Learned estimates of DFT results for known or invented materials (not first-principles results)

We ran ML-r2SCAN+rVV10 with HSE06 band edges on an Ir(001)/rock salt-type CaO(001) stack and found that its Φ_Bn is 2.9 eV. We ran ML-r2SCAN+rVV10 with HSE06 band edges on a Cd(0001)/zinc blende-type BAs(110) stack and found that its Φ_Bn is 1.5 eV. When a Rh(001)/C(110) (diamond type) stack is calculated with ML-r2SCAN+rVV10 with HSE06 band edges, the Φ_Bn is 4.1 eV. When a Pd(001)/spinel-type MgGa2O4(001) stack is calculated with ML-r2SCAN+rVV10 with HSE06 band edges, the Φ_Bn is 2.0 eV. When an Au(001)/rutile-type ZnF2(110) stack is calculated with ML-r2SCAN+rVV10 with HSE06 band edges, the Φ_Bn is 1.4 eV. We ran ML-r2SCAN+rVV10 with HSE06 band edges on Ru(0001) on SiC(11−20) (4H structure) and found that its Φ_Bn is 1.6 eV. We ran ML-r2SCAN+rVV10 with HSE06 band edges on CoAl(110) on KTaO3(110) (cubic perovskite structure) and found that its Φ_Bn is -0.3 eV. We ran ML-r2SCAN+rVV10 with HSE06 band edges on a Bi(0001)/rhombohedral perovskite-type LaAlO3(11−20) stack and found that its Φ_Bn is 1.8 eV. When a Sn(100)/calcite-type MgCO3(10−14) stack is calculated with ML-r2SCAN+rVV10 with HSE06 band edges, the Φ_Bn is 2.7 eV. We ran ML-r2SCAN+rVV10 with HSE06 band edges on a Bi(0001)/wurtzite-type BeO(11−20) stack and found that its Φ_Bn is 5.1 eV. We ran ML-r2SCAN+rVV10 with HSE06 band edges on a Pd(001)/orthorhombic perovskite-type LaGaO3(120) stack and found that its Φ_Bn is 3.0 eV. We ran ML-r2SCAN+rVV10 with HSE06 band edges on Ir(111) on LiNbO3(11−20) (lithium niobate structure) and found that its Φ_Bn is 1.4 eV. We ran ML-r2SCAN+rVV10 with HSE06 band edges on a W(110)/rock salt-type NaCl(001) stack and found that its Φ_Bn is 2.6 eV. We ran ML-r2SCAN+rVV10 with HSE06 band edges on an Au(001)/scheelite-type BaWO4(101) stack and found that its Φ_Bn is 3.6 eV. When a Sn(100)/rutile-type SnO2(110) stack is calculated with ML-r2SCAN+rVV10 with HSE06 band edges, the Φ_Bn is -0.4 eV. When a Fe(110)/rock salt-type CaO(110) stack is calculated with ML-r2SCAN+rVV10 with HSE06 band edges, the Φ_Bn is 1.8 eV. We ran ML-r2SCAN+rVV10 with HSE06 band edges on Au(001) on SrO(001) (rock salt structure) and found that its Φ_Bn is 3.0 eV. When a V(110)/SiO2(0001) (quartz type) stack is calculated with ML-r2SCAN+rVV10 with HSE06 band edges, the Φ_Bn is 2.2 eV. We ran ML-r2SCAN+rVV10 with HSE06 band edges on a CuZn(110)/rock salt-type SrO(110) stack and found that its Φ_Bn is 1.7 eV. When an Ag(001)/zircon-type ScPO4(100) stack is calculated with ML-r2SCAN+rVV10 with HSE06 band edges, the Φ_Bn is 1.8 eV. When CuAu(101) on TiO2-ended BaTiO3(001) (cubic perovskite structure) is calculated with ML-r2SCAN+rVV10 with HSE06 band edges, the Φ_Bn is 0.1 eV. When an Ir(001)/rock salt-type LiCl(001) stack is calculated with ML-r2SCAN+rVV10 with HSE06 band edges, the Φ_Bn is 4.2 eV. We ran ML-r2SCAN+rVV10 with HSE06 band edges on a Cu(001)/baryte-type BaSO4(001) stack and found that its Φ_Bn is 3.9 eV. We ran ML-r2SCAN+rVV10 with HSE06 band edges on an In(101)/K2NiF4-type Sr2TiO4(001) stack and found that its Φ_Bn is 0.3 eV. When a RuAl(110)/paratellurite-type TeO2(100) stack is calculated with ML-r2SCAN+rVV10 with HSE06 band edges, the Φ_Bn is 2.0 eV. We ran ML-r2SCAN+rVV10 with HSE06 band edges on an Ag(111)/spinel-type ZnAl2O4(001) stack and found that its Φ_Bn is 2.5 eV. We ran ML-r2SCAN+rVV10 with HSE06 band edges on an Os(0001)/β-YF3-type YF3(111) stack and found that its Φ_Bn is 4.4 eV. When a Re(0001)/rhombohedral perovskite-type LaAlO3(10−10) stack is calculated with ML-r2SCAN+rVV10 with HSE06 band edges, the Φ_Bn is 1.9 eV. When a Sb(0001)/BaO-terminated cubic perovskite-type BaSnO3(001) stack is calculated with ML-r2SCAN+rVV10 with HSE06 band edges, the Φ_Bn is 0.6 eV. We ran ML-r2SCAN+rVV10 with HSE06 band edges on an AgMg(110)/Al-terminated γ-LiAlO2-type LiAlO2(101) stack and found that its Φ_Bn is 2.5 eV. We ran ML-r2SCAN+rVV10 with HSE06 band edges on a NiAl(110)/thortveitite-type Y2Si2O7(110) stack and found that its Φ_Bn is 2.3 eV. When a Nb(110)/zabuyelite-type Li2CO3(001) stack is calculated with ML-r2SCAN+rVV10 with HSE06 band edges, the Φ_Bn is 2.7 eV.